This document contains no calculations or measurements, only machine-learned estimates of what each named method would give. Some random noise has been added.

For reference, the ML-predicted hybrid DFT (HSE06) binding energy Eb for neutral defects (> 0 is attractive) for N on Ge's site next to interstitial Fe in zinc-blende SiGe (F-43m, an ordered alloy) is 2.2 eV.
If ML-predicted hybrid DFT (HSE06) is used for interstitial Nb next to interstitial Zn in diamond cubic Si (Fd-3m), the resulting binding energy (positive if they attract) (between neutral defects) is 0.83 eV.
Based on ML-predicted hybrid DFT (HSE06), the binding energy (positive if they attract) (between neutral defects) for the Nb_i–Co_Si center in Si-I is estimated at 2.5 eV.
Estimated binding energy (positive if they attract) (between neutral defects) for Mg on Ge's site next to Sn on Si's site in zinc-blende SiGe (F-43m, an ordered alloy) (ML-predicted hybrid DFT (HSE06)): 0.2 eV.
Density functional theory with ML-predicted hybrid DFT (HSE06) puts the incremental binding energy (separate cluster and interstitial minus the combined complex, all neutral) for a dopant-vacancy complex of composition P3V in silicon-I after capturing interstitial B at about 4.97 eV.
Within the ML-predicted hybrid DFT (HSE06) approximation, the binding energy (positive if they attract) (between neutral defects) for a complex of chromium on a lattice site and indium on a lattice site (CrGe–InGe) in diamond-cubic germanium (Fd-3m) takes the value 0.5 eV.
Note that the ML-predicted hybrid DFT (HSE06) E_bind (positive if bound) for neutral defects for a nearest-neighbor P_Si–O_i pair in zinc-blende SiGe (an ordered alloy) is 0.5 eV.
Using ML-predicted hybrid DFT (HSE06), we find that the total binding energy (energy released on assembling the neutral cluster from isolated neutral defects) for the vacancy-centred BS2V cluster in germanium (Ge) is 4.6 eV.
When the Ru_i defect trapped by a monovacancy with one Ga substituted in its first shell in diamond-cubic Ge (Fd-3m) is treated with ML-predicted hybrid DFT (HSE06), the interstitial detachment energy (cost of moving the added interstitial far from the cluster, all species neutral) is 4.2 eV.
System: the Nb interstitial attached to a vacancy with three Te on neighbouring lattice sites in α-Ge (remark: all defects neutral); functional: ML-predicted hybrid DFT (HSE06); incremental interstitial binding energy: about 1.11 eV.
